Estimates for ideal, clean interfaces

Calculations on P6_3/mcm Y5Ge3(0001)/Pm-3m LuPd(111) with ML-predicted r²SCAN+rVV10 yield a work per unit area to separate the interface into two free surfaces of 2.75 J/m2.
Calculations on F-43m AlP(100)/Fm-3m Li2S(110) with ML-predicted r²SCAN+rVV10 yield a work per unit area to separate the interface into two free surfaces of 1.05 J/m2.
Calculations on Pa-3 CuS2(110)/Pm-3m RuAl(110) with ML-predicted r²SCAN+rVV10 yield a work per unit area to separate the interface into two free surfaces of 3.32 J/m2.
With ML-predicted r²SCAN+rVV10, we obtain for R-3m SrCN2(01-12)/P4_2/mnm SnO2(110) a work per unit area to separate the interface into two free surfaces of 1.11 J/m2.
With ML-predicted r²SCAN+rVV10, we obtain for C2/m NbAs2(20-1)/Im-3m Nb(100) a work per unit area to separate the interface into two free surfaces of 3.96 J/m2.
Calculations on P2_13 PdGa(111)/P4_2/nmc Nb4O5(201) with ML-predicted r²SCAN+rVV10 yield a work per unit area to separate the interface into two free surfaces of 2.01 J/m2.
With ML-predicted r²SCAN+rVV10, we obtain for P6222 NbGe2(0001) on P-421c Pd4S(100) a work per unit area to separate the interface into two free surfaces of 3.68 J/m2.
With ML-predicted r²SCAN+rVV10, we obtain for P-3m1 PtTe2(0001)/I4_1md NbAs(103) a work per unit area to separate the interface into two free surfaces of 0.71 J/m2.
With ML-predicted r²SCAN+rVV10, we obtain for P-3m1 Ta2C(01-11)/P-3m1 Ti2O(01-11) a work per unit area to separate the interface into two free surfaces of 4.59 J/m2.
Calculations on R-3m RbSmS2(0001)/I4_1/amd CaCrO4(100) with ML-predicted r²SCAN+rVV10 yield a work per unit area to separate the interface into two free surfaces of 0.31 J/m2.
Calculations on R-3m CsICl2(01-12) on Pnma SnSe(100) with ML-predicted r²SCAN+rVV10 yield a work per unit area to separate the interface into two free surfaces of 0.2 J/m2.
With ML-predicted r²SCAN+rVV10, we obtain for Pm-3m YbHg(110) on Pm-3m YB6(110) a work per unit area to separate the interface into two free surfaces of 2.55 J/m2.
With ML-predicted r²SCAN+rVV10, we obtain for P6/mmm ScB2(10-11) on P63/mcm Ta5N6(0001) a work per unit area to separate the interface into two free surfaces of 3.04 J/m2.
With ML-predicted r²SCAN+rVV10, we obtain for Pm-3n V3Sb(110) on Im-3m Fe(110) a work per unit area to separate the interface into two free surfaces of 5.35 J/m2.
With ML-predicted r²SCAN+rVV10, we obtain for P6/mmm YCu5(10-10)/C2/c BiVO4(010) (remark: this method failed a lab check: work of separation) a work per unit area to separate the interface into two free surfaces of 2.1 J/m2.
Calculations on Pm-3m CsAu(110)/Pnma SrSnO3(010) with ML-predicted r²SCAN+rVV10 yield a work per unit area to separate the interface into two free surfaces of 0.98 J/m2.
With ML-predicted r²SCAN+rVV10, we obtain for Pnma Sr2Ge(001)/I4/mcm TlInSe2(110) a work per unit area to separate the interface into two free surfaces of 1.17 J/m2.
With ML-predicted r²SCAN+rVV10, we obtain for Pm-3m ZrRh3(100)/R-3m KErTe2(0001) (remark: this method failed a lab check: work of separation) a work per unit area to separate the interface into two free surfaces of 0.51 J/m2.
Calculations on Im-3m Li(100) on P4/mbm Ta3B2(100) with ML-predicted r²SCAN+rVV10 yield a work per unit area to separate the interface into two free surfaces of 2.3 J/m2.
With ML-predicted r²SCAN+rVV10, we obtain for the interface between Mo(110) and ZrC(001) (remark: this method has passed no lab check, and failed one on pairs that react) a reversible work per unit area to separate the interface into two free surfaces of 3.53 J/m2.
With ML-predicted r²SCAN+rVV10, we obtain for the interface between CuAu(101) and RuO2(110) (remark: this method has passed no lab check, and failed one on pairs that react) a reversible work per unit area to separate the interface into two free surfaces of 1.52 J/m2.
With ML-predicted r²SCAN+rVV10, we obtain for Ag(001) on SrMoO4(001) (scheelite structure) (remark: this method failed a lab check: a work of adhesion's change between two substrates) a reversible work per unit area to separate the interface into two free surfaces of 0.55 J/m2.
With ML-predicted r²SCAN+rVV10, we obtain for P6_3/m Nb3S4(10-10)/P-4m2 Si3Ge(112) [diamond structure (110)] (remark: this method failed a lab check: work of separation) a work per unit area to separate the interface into two free surfaces of 1.8 J/m2.
With ML-predicted r²SCAN+rVV10, we obtain for the interface between Cr(110) and CoSi(110) (remark: this method has passed no lab check, and failed one on pairs that react) a reversible work per unit area to separate the interface into two free surfaces of 3.72 J/m2.
With ML-predicted r²SCAN+rVV10, we obtain for TiAl(101) on YB-ended YB2(11−21) (aluminium diboride structure) (remark: this method has passed no lab check, and failed one on pairs that react) a reversible work per unit area to separate the interface into two free surfaces of 3.25 J/m2.
Calculations on Pm-3n Nb3Pt(100)/P-3m1 MgCl2(0001) with ML-predicted r²SCAN+rVV10 (remark: this method failed a lab check: work of separation) yield a work per unit area to separate the interface into two free surfaces of 0.4 J/m2.
Calculations on I4_1md NbP(001)/P3_221 SiO2(01-11) with ML-predicted r²SCAN+rVV10 (remark: this method failed a lab check: work of separation) yield a work per unit area to separate the interface into two free surfaces of 2.99 J/m2.
Calculations on Pm-3m TiRu(110)/P6_3/mmc NiSb(10-10) with ML-predicted r²SCAN+rVV10 yield a work per unit area to separate the interface into two free surfaces of 2.56 J/m2.
With ML-predicted r²SCAN+rVV10, we obtain for P2_13 FeSi(100)/Fd-3m MgRh2O4(100) a work per unit area to separate the interface into two free surfaces of 3.44 J/m2.
With ML-predicted r²SCAN+rVV10, we obtain for Im-3m Mo(100) on C2/m Lu2Si2O7(010) (remark: this method failed a lab check: work of separation) a work per unit area to separate the interface into two free surfaces of 1.9 J/m2.
With ML-predicted r²SCAN+rVV10, we obtain for R-3m RbHoS2(0001)/P-31m CaSb2O6(10-11) a work per unit area to separate the interface into two free surfaces of 0.41 J/m2.
Calculations on P6/mmm TaB2(10-11)/Fm-3m LiI(100) with ML-predicted r²SCAN+rVV10 (remark: this method failed a lab check: work of separation) yield a work per unit area to separate the interface into two free surfaces of 0.56 J/m2.